Task: estimate the ML-r²SCAN+rVV10 with HSE06 band edges result for LaOS (201) deposited on cubic GeTe (100), fit 2.
Answer: valence band step from the substrate to the film -1.23 eV